compound & space group & system & functional & remark & result \\
\hline
In0.375Al0.25Ga0.375As/In0.1875Al0.75Ga0.0625As0.9375Sb0.0625 on InP(001) & - & - & ML-HSE06 with spin–orbit coupling & this method failed a lab check & electron barrier from the first layer into the second 0.52 eV \\
Ca80B15P5 metallic glass & - & - & ML-DFT-r2SCAN & a learned potential made the glass & formation energy -0.09 eV/atom \\
RhPt6Cu & Cmcm, orthorhombic & - & ML-DFT-r2SCAN & - & mean linear thermal expansion at 300 K 9.7 ppm/K \\
Ba5Co4MnO14 & P21 & (001) surface & ML-r²SCAN+U & - & ionization energy 4.45 eV \\